Q: What does ML-r2SCAN give for glassy Ni0.3In0.26P0.24Cu0.2 (remark: a learned potential made the glass)?
A: The density is 7.21 g/cm³.